Properties predicted by machine learning for possibly hypothetical materials.

Q: What does ML-r2SCAN+D3 give for amorphous Ge34Sb7Se59 (remark: a learned potential made the glass)?
A: The estimated band gap excluding tail states is 1.6 eV.

Q: What does ML-HSE06 hybrid DFT give for amorphous GeSiTeSe (atomic ratio Ge:Si:Te:Se = 7:27:6:60) (remark: a learned potential made the glass)?
A: The estimated band gap excluding tail states is 2.6 eV.

Task: estimate the ML-r2SCAN meta-GGA result for melt-quenched amorphous Si–Mg–Y–O (22.1 at.% Si, 9.8 at.% Mg, 5.6 at.% Y and 62.5 at.% O) (remark: a learned potential made the glass).
Answer: estimated gap with tail states 4.5 eV

Task: estimate the ML-HSE06 hybrid DFT result for amorphous GeAsSe (atomic ratio Ge:As:Se = 30:15:55) (remark: a learned potential made the glass).
Answer: estimated band gap excluding tail states 2.0 eV

Task: estimate the ML-r2SCAN meta-GGA result for amorphous Si₁₇.₆Ta₁₀.₆Al₈.₄O₄₁.₂N₂₂.₂ (remark: a learned potential made the glass).
Answer: estimated gap with tail states 2.6 eV

Task: estimate the ML-r2SCAN meta-GGA result for amorphous La₁₈.₄Si₁₂.₇Sc₆.₄O₆₂.₅ (remark: a learned potential made the glass).
Answer: estimated gap with tail states 4.4 eV

Task: estimate the ML-r2SCAN meta-GGA result for amorphous Ge₂₃.₆Al₁₁.₆O₆₄.₇ (remark: a learned potential made the glass).
Answer: estimated gap with tail states 3.6 eV

Task: estimate the ML-r2SCAN+D3 result for amorphous AsS₃ (remark: a learned potential made the glass).
Answer: estimated band gap excluding tail states 2.2 eV

Task: estimate the ML-HSE06 hybrid DFT result for amorphous Ta53Si47 oxide (remark: a learned potential made the glass).
Answer: estimated gap with tail states 5.0 eV

Task: estimate the ML-HSE06 hybrid DFT result for amorphous Si₁₇.₅Sr₁₅Ta₈.₁O₃₇.₄N₂₂ (remark: a learned potential made the glass).
Answer: estimated gap with tail states 3.8 eV

Q: What does ML-HSE06 hybrid DFT give for amorphous Ge31As13S56 (remark: a learned potential made the glass)?
A: The estimated band gap excluding tail states is 2.5 eV.

Task: estimate the ML-HSE06 hybrid DFT result for amorphous GaSbSeS (atomic ratio Ga:Sb:Se:S = 3:8:63:26) (remark: a learned potential made the glass).
Answer: estimated band gap excluding tail states 2.0 eV

Task: estimate the ML-HSE06 hybrid DFT result for amorphous Si₁₃.₁La₁₃.₁Al₁₁.₂O₆₂.₆ (remark: a learned potential made the glass).
Answer: estimated gap with tail states 5.6 eV

Q: What does ML-HSE06 hybrid DFT give for amorphous Al₃₁.₆Sr₁₀.₅O₅₇.₉ (remark: a learned potential made the glass)?
A: The estimated gap with tail states is 5.0 eV.

Task: estimate the ML-HSE06 hybrid DFT result for amorphous Si₂₂.₆Y₁₆.₃O₄₄N₁₇.₁ (remark: a learned potential made the glass).
Answer: estimated gap with tail states 4.5 eV

Q: What does ML-r2SCAN meta-GGA give for amorphous Si₂₉.₆Mg₅.₆O₆₄.₈ (remark: a learned potential made the glass)?
A: The estimated gap with tail states is 4.6 eV.